Surrogate-model predictions for materials that may not exist (not calculations)

[ML-r2SCAN meta-GGA] amorphous SiO2/HfO2 with an oxide layer of 50% La and 50% Ti (remark: a learned potential made the glass; this method failed a lab check; the HfO2 is largely crystalline): ΔVt = -0.355 V
[ML-r²SCAN with HSE06 band edges] CuGePS (R3m, no. 160), Ir dopant on a P site, in the growth that favours it most (remark: further charges may be stable): defect formation energy at mid-gap = 2.21 eV
[ML-r²SCAN and r²SCAN+rVV10] Al2SnTe (I-42d, no. 122): high-frequency relative permittivity = 11.1
[ML-r²SCAN+rVV10] Zn0.56Ge0.25W0.11Ga0.08O1.51 glass (remark: a learned potential made the glass): mass density ρm = 5.45 g/cm3
[ML-r²SCAN+U] Li3PtB4O8 (P1, no. 1): shear modulus = 61 GPa
[ML-r2SCAN meta-GGA] CrB2C (R-3c, no. 167): average linear thermal expansion coefficient at 300 K = 4.8 ppm/K
[ML-HSE06 + SOC] AlAs0.375P0.625/In0.25Al0.75As0.75Sb0.25 interface grown on AlSb(001) (remark: this method failed a lab check): valence band offset ΔEv (positive if lower in the second layer) = -0.27 eV
[ML-r²SCAN+rVV10 with HSE06 band edges] orthorhombic W2C(101)/monoclinic Ca3WO6(010) interface (remark: this method failed a lab check): Schottky barrier to the conduction band = 0.62 eV
[ML-r²SCAN+rVV10] RhAu3Sb2 (Pm, no. 6): shear modulus = 24.9 GPa
[ML-r²SCAN+rVV10 with HSE06 band edges] P63/mmc NiAs(10-10) on P-3m1 SrMg2Sb2(0001) (remark: this method failed a lab check): Schottky barrier to the conduction band = 0.96 eV
[ML-BEEF-vdW, on RPBE's structures] Heusler Co2MnGe (110): adsorption energy ΔE_O calculated with the BEEF-vdW functional = -0.62 eV
[ML-r2SCAN meta-GGA] Ti5Ge3 on Ge(110): interfacial energy γ = 0.85 J m-2
[ML-r2SCAN meta-GGA] Zn3Fe2SnS8 (P-421c, no. 114): predicted VBM–CBM gap = 1.02 eV
[ML-r2SCAN meta-GGA] BaSr7Ti4Tc4S24 (F222): shear modulus = 33.6 GPa
[ML-r²SCAN+rVV10] H21N11Ni39Si29 glass (ρ = 2.214 g/cm³) (remark: a learned potential made the glass): E-modulus = 126 GPa
[ML-r²SCAN with HSE06 band edges] film of TiH2 on Si(111) (remark: this method failed a lab check): Schottky barrier to the conduction band = 0.29 eV
[ML-r²SCAN+rVV10] In0.62Hf0.38O1.69 glass (remark: a learned potential made the glass): E-modulus = 119 GPa
[ML-DFT (PBEsol)] Sr3CaTi8Te20 (P6mm, no. 183): predicted VBM–CBM gap = 0.00 eV
[ML-HSE06 hybrid DFT] GaSiAsO5 (R3), (01-15) surface, from the bulk band edges: valence band maximum below the vacuum level = 8.18 eV
[ML-r²SCAN+rVV10 with HSE06 band edges] cubic Cu(110)/cubic BAs(111)B interface, lattice match 2 (remark: this method failed a lab check): Schottky barrier to the conduction band = 1.41 eV
[ML-r2SCAN meta-GGA] MgNiPt2 (P4/mmm, no. 123): predicted VBM–CBM gap = 0.00 eV
[ML-r²SCAN+rVV10] Hg3BeTe4 (P-43m, no. 215), temperature: 300: directionally averaged lattice thermal conductivity κl at 300 K for a monoisotopic composition (Peierls–Boltzmann equation, r2SCAN) = 0.72 W/(m·K)
[ML-r²SCAN, quasi-harmonic to first order] Mg4CdO5 (C2221): mean linear thermal expansion coefficient at 300 K from r2SCAN = 9.5 ppm/K
[ML-r²SCAN+rVV10 with HSE06 band edges] monolayer α-In2Se3 (tetrahedral In down) on TaN(100) (remark: this method failed a lab check): Schottky barrier to the conduction band = 0.15 eV